Output of a DFT surrogate for known or invented materials (not simulated directly)

With ML-DFT-r2SCAN, we obtain for Ag2AlBS4 [I-42d] a shear modulus G of 23.2 GPa.
Calculations on ReCdAsO7 [P-3] with ML-r2SCAN+U+rVV10 yield a shear modulus G of 29.5 GPa.
With ML-r2SCAN+rVV10, we obtain for RbSbCl6 (rubidium hexachloroantimonate(V)) [C2/c] a m_h of 6.4 m0.
With ML-r2SCAN+rVV10 with HSE06 band edges, we obtain for RuAl(110) on SiO2(110) (rutile structure) an n-type barrier height of 3.63 eV.
With ML-DFT-HSE06, we obtain for the (211) surface of InPaO3 [Pm-3m] (from the bulk band edges) a VBM depth below vacuum of 5.28 eV.
With ML-DFT-HSE06, we obtain for the (10-11) facet of SrCa2O3 (strontium calcium oxide) [P-3m1] (from the bulk band edges) a VBM depth below vacuum of 4.36 eV.
With ML-DD-RSH-CAM, we obtain for substitutional cesium on the barium site in Ba2HfO4 (barium hafnium oxide) [I4/mmm] (remark: further charges may be stable) an acceptor level (-1/0) above E_v of 1.83 eV.
With ML-DD-RSH-CAM, we obtain for substitutional bromine on the selenium site in GeSe2 (germanium diselenide) [Fdd2] (remark: further charges may be stable) an acceptor level (-1/0) above E_v of 1.99 eV.
Calculations on a-Ge18P12S40Sb30 with ML-r2SCAN with HSE06's shift (remark: a learned potential made the glass; this method failed a lab check) yield a predicted Tauc optical gap of 0.76 eV.
With ML-DFT-r2SCAN, we obtain for Mo2Te3 (molybdenum telluride) [P-1] a bulk elastic modulus of 45.1 GPa.
Calculations on GeSiAs2 [Pm] with ML-DFT-r2SCAN yield a formation energy per atom of -0.10 eV per atom.
Calculations on Lu2MnSi3 (lutetium manganese silicide) [P6/mmm] with ML-DFT-r2SCAN yield a shear modulus G of 79 GPa.
With ML-r2SCAN+rVV10 with HSE06 band edges, we obtain for a film of Pt(001) on LaAlO3(10−10) an n-type barrier height of 2.77 eV.
With ML-DFT-HSE06, we obtain for a manganese-on-sulfur antisite defect in MnZn16S16 (manganese zinc sulfide) [C2/m] (remark: further charges may be stable) an acceptor level (-1/0) above E_v of 2.10 eV.
With ML-DFT-r2SCAN, we obtain for a dilute Ir solute in Hf [P6/mmm] an E_sol relative to the pure solute element of -0.50 eV.
With ML-r2SCAN+rVV10, we obtain for the (10-11) facet of BaAuTe (barium gold telluride) [P63/mmc] a surface energy of 0.60 J m⁻².
With ML-HSE06 on a learned potential's paths, we obtain for vacancy-mediated oxygen self-diffusion in CaSiO3 (calcium metasilicate) [R3c] (ion charge: -2, path: the easiest) a migration energy ΔE_m of 0.52 eV.
Calculations on the (011) facet of Sc-Cu compound Sc6Cu5 [Immm] with ML-DFT-r2SCAN yield a workfunction of 3.13 eV.
Calculations on Ca2NiIrN2 (calcium nickel iridium nitride) [P42/mnm] with ML-DFT-r2SCAN yield a formation energy per atom of -0.75 eV per atom.
Calculations on the Rb2P3(011)/SrTiO3(110) interface with ML-r2SCAN+rVV10 with HSE06 band edges yield a barrier height for holes going from Rb2P3 to SrTiO3 of 2.89 eV.
Calculations on KTa0.5Sb0.5O3/PbHf0.5Ti0.5O3 on CaHf0.5Sn0.5O3(001) with an ML model of a dielectric-dependent hybrid + SOC (remark: this method failed a lab check) yield a barrier height for holes going from KTa0.5Sb0.5O3 to PbHf0.5Ti0.5O3 of -1.51 eV.
With ML-r2SCAN+rVV10 with HSE06 band edges, we obtain for Te vacancy in Cd5TeSe4 [I-4m2] (in the growth that favours it most) (remark: further charges may be stable) a formation energy for E_F in the middle of the band gap of 1.10 eV.
With ML-r2SCAN+rVV10, we obtain for a film of Cu3Au(111) on MgF2(101) (remark: this method failed a lab check) an interfacial cleavage energy of 0.49 J m⁻².
With ML-DFT-r2SCAN, we obtain for the Y-Cu-Zn-Al compound Y2Cu3ZnAl4 [P-4m2] a predicted E_gap of 0.00 eV.
With ML-DFT-HSE06, we obtain for substitutional chlorine on the oxygen site in Sr4Nb2O9 (strontium niobium oxide) [P63/m] (remark: further charges may be stable) an acceptor level (-1/0) above E_v of 4.37 eV.
Calculations on the In0.5625Ga0.4375As/In0.1875Al0.75Ga0.0625As0.625Sb0.375 heterojunction on a (001) GaP0.375Sb0.625 substrate with ML-HSE06 + SOC (remark: this method failed a lab check) yield a barrier height for electrons going from In0.5625Ga0.4375As to In0.1875Al0.75Ga0.0625As0.625Sb0.375 of 0.97 eV.
Calculations on the Ba-Co-Sn compound BaCo2Sn [Fm-3m] with ML-DFT-r2SCAN yield a bulk elastic modulus of 50.7 GPa.
With ML-DFT-r2SCAN, we obtain for the (10-11) Nb2Mn6Te11S3 surface [P-3m1] a *OOH adsorption energy ΔE from r2SCAN of 3.57 eV.
Calculations on Sc10Np5K10Se12S18 [P-1] with ML-r2SCAN+rVV10 yield an average electron effective mass of 9.6 m0.
With ML-r2SCAN+rVV10, we obtain for MgZnSe2 [Cm] a formation energy per atom of -1.12 eV per atom.
With ML-DFT-r2SCAN, we obtain for the (10-11) facet of Ti2C (dititanium carbide) [P-31m] a surface energy of 2.55 J m⁻².
Calculations on Cs4PbGa3 [P-43n] (temperature: 300) with ML-DFT-r2SCAN yield an isotopically pure average lattice thermal conductivity at 300 K (r2SCAN, BTE) of 0.246 W/(m K).